ZrCdSi2O7 [No. 19], pair of Cd_Zr and Zr_Cd antisite defects, charge: 0; ML-r²SCAN; defect formation energy E_form of a closely spaced antisite pair 1.48 eV
NiGeO3 [No. 62], pair of Ge_Ni and Ni_Ge antisite defects, charge: 0; ML-r²SCAN; defect formation energy E_form of a closely spaced antisite pair 2.43 eV